Machine-learning estimates:

Within ML-r2SCAN+rVV10 with HSE06 band edges, a Br substitutional on S (Br_S) in Sr₄As₂S [I4̄2d, No. 122] (growth conditions most conducive to defect formation) (remark: further charges may be stable) is found to have a formation energy with Fermi level in mid gap of -0.19 eV. Within ML-r2SCAN with HSE06 band edges, antisite O on the Tl sublattice (O_Tl) in TlS₂AtO₈ [C2/m, No. 12] (growth conditions most conducive to defect formation) (remark: further charges may be stable) is found to have a formation energy with Fermi level in mid gap of 1.46 eV. Within ML-r2SCAN with HSE06 band edges, Cl on O's site in LaNb7O12 [P21/c] (in the growth that favours it most) (remark: further charges may be stable) is found to have a formation energy with Fermi level in mid gap of 1.52 eV. Within ML-r2SCAN with HSE06 band edges, antisite O on the Sn sublattice (O_Sn) in ordered Sn₀.₅Ge₀.₅O₂ [Cmcm, No. 63] (growth conditions most conducive to defect formation) (remark: further charges may be stable) is found to have a formation energy with Fermi level in mid gap of 6.99 eV. A Mg substitutional on Sr (Mg_Sr) in beta-SrNH (growth conditions most conducive to defect formation) was studied in ML-r2SCAN with HSE06 band edges (remark: further charges may be stable), where its formation energy with Fermi level in mid gap equals 1.34 eV. Within an ML model of the study of a defect (r2SCAN, against HSE06's band edges), a F substitutional on Se (F_Se) in Be₄AlAsSe₄ [R3m, No. 160] (remark: further charges may be stable) is found to have a defect's formation energy in mid-gap, under the growth that favours it of 2.13 eV. Antisite Y on the Ba sublattice (Y_Ba) in barium lutetium yttrium sulfide (Ba₃LuYS₆) [R3̄c, No. 167] (growth conditions most conducive to defect formation) was studied in ML-r2SCAN+rVV10 with HSE06 band edges (remark: further charges may be stable), where its formation energy with Fermi level in mid gap equals -0.16 eV. Se on O's site in SrTiO3 [Pm-3m] was studied in an ML model of the study of a defect (r2SCAN, against HSE06's band edges) (remark: further charges may be stable), where its defect's formation energy in mid-gap, under the growth that favours it equals 2.48 eV. Within ML-r2SCAN with HSE06 band edges, interstitial O (Oᵢ) in barium strontium oxide (BaSr₂O₃) [Immm, No. 71] (growth conditions most conducive to defect formation) (remark: further charges may be stable) is found to have a formation energy with Fermi level in mid gap of 1.09 eV. Within ML-r2SCAN with HSE06 band edges, interstitial Cd (Cdᵢ) in titanium cadmium gallium oxide (TiCd₆Ga₂O₁₁) [Fm3̄m, No. 225] (growth conditions most conducive to defect formation) (remark: further charges may be stable) is found to have a formation energy with Fermi level in mid gap of 0.99 eV. Within ML-r2SCAN with HSE06 band edges, V on Zn's site in Zn2Ge2As3P [C2] (in the growth that favours it most) (remark: further charges may be stable) is found to have a formation energy with Fermi level in mid gap of 1.56 eV. Within ML-r2SCAN with HSE06 band edges, a Pd vacancy (V_Pd) in Hf₂WPdBi₂ intermetallic [I4̄2d, No. 122] (growth conditions most conducive to defect formation) (remark: further charges may be stable) is found to have a formation energy with Fermi level in mid gap of 1.44 eV. A H interstitial (Hᵢ) in K₂TiSi₆O₁₅ [Cc, No. 9] was studied in an ML model of the study of a defect (r2SCAN, against HSE06's band edges) (remark: further charges may be stable), where its defect's formation energy in mid-gap, under the growth that favours it equals 0.26 eV. Within ML-r2SCAN with HSE06 band edges, As on Se's site in PtSnSe [Pca21] (in the growth that favours it most) (remark: further charges may be stable) is found to have a formation energy with Fermi level in mid gap of 0.60 eV. Within ML-r2SCAN with HSE06 band edges, a Li substitutional on Mg (Li_Mg) in magnesium titanium oxide (Mg₆TiO₈) [Fm3̄m, No. 225] (growth conditions most conducive to defect formation) (remark: further charges may be stable) is found to have a formation energy with Fermi level in mid gap of 0.08 eV. Within ML-r2SCAN+rVV10 with HSE06 band edges, a Li substitutional on Mg (Li_Mg) in magnesium beryllium selenide (MgBeSe₂) [Pmn2₁, No. 31] (growth conditions most conducive to defect formation) (remark: further charges may be stable) is found to have a formation energy with Fermi level in mid gap of -0.42 eV.